Estimated by a model fitted to DFT

{"formula": "monoclinic ZrO₂", "case": "zirconium-site molybdenum adjacent to zirconium-site germanium (Mo_Zr–Ge_Zr)", "xc": "ML-estimated HSE", "remark": "shallow levels aren't counted", "trap level E_t − E_v (1+/0) [eV]": 3.36}
{"formula": "4H-SiC", "sg": "P63mc", "case": "Ca on C's site next to interstitial Cl", "xc": "ML-HSE", "remark": "shallow levels aren't counted", "trap level E_t − E_v (3+/2+) [eV]": 0.32}